Estimates, from a fitted model

Columns: ML-estimated ΔH_f [eV/atom]; ML-estimated melting point T_m [kelvin]; ML-estimated highest phonon frequency [cm⁻¹]
MgSb -0.37 999 243
Sb3Ir4 -0.24 1629 229
Ca0.8Ba1.2V2O7 -2.92 1356 951
cesium ozonide -0.68 573 1188
InGaCo2 -0.15 1333 261
InAl2N3 -1.09 2172 769
IrGe2 -0.29 1406 228
Br3CdK -1.48 703 192